Surrogate-model predictions

{"compound": "alpha-quartz germanium oxide", "system": "fluorine–molybdenum defect pair (Fᵢ–Mo_Ge)", "method": "surrogate HSE06", "remark": "shallow levels aren't counted", "(0/-1) defect level above the top of the valence band [eV]": 4}
{"compound": "beta-trisilicon tetranitride", "system": "silicon–lanthanum defect pair (Si_N–La_Si)", "method": "ML-HSE06", "remark": "shallow levels aren't counted", "(+2/+1) defect level above the top of the valence band [eV]": 1.75}